Output of a DFT surrogate (not simulated directly):

1. CaLa4Cu3Si13Ni2 [I-4m2]: ML-r2SCAN predicted band gap 0.00 eV